Machine-learning estimates, not calculations

- WC-type TaN, F_Ta bound to a nearest-neighbour Ta vacancy: estimated r2SCAN long-range migration barrier 3.41 eV
- ZnS (F-43m), Ti migration by the interstitial mechanism, zinc-blende, charge +2: ML-r2SCAN diffusion barrier 1.12 eV
- zinc-blende GaAs, diffusing Hf interstitials [0]: ML-r2SCAN rate-limiting migration barrier 1.63 eV
- YOF (R-3m), migration of interstitial Ar, rhombohedral, charge 0: ML-estimated r2SCAN migration barrier 1.35 eV
- α-quartz SiO2, P_O-V_O pair with charge 0: ML-predicted HSE06 migration barrier 4.45 eV
- Al2O3 (R-3c), vacancy-assisted C on Al sites (with V_Al), q = -2, corundum: ML-estimated r2SCAN rate-limiting migration barrier 2.5 eV
- SnO (P4/nmm), migration of interstitial Si, tetragonal, charge 0: ML-r2SCAN hopping barrier for long-range diffusion 0.91 eV
- InP, interstitial K atoms carrying total charge +1, zinc-blende: ML-r2SCAN migration enthalpy 1.17 eV
- LiTaO3, As atom at an interstitial site in charge state +5, rhombohedral: estimated HSE06 long-range migration barrier 3.21 eV
- MgO (Fm-3m), substitutional P on the Mg sublattice diffusing with a Mg vacancy [+1], rock-salt: ML-HSE06 migration enthalpy 3.1 eV
- Ir (Fm-3m), vacancy-mediated W diffusion, fcc, on Ir's site, paired with a vacancy of Ir: surrogate r2SCAN activation energy for migration 2.56 eV
- orthorhombic Si2N2O, Se_i with charge 0: ML-r2SCAN hopping barrier for long-range diffusion 0.65 eV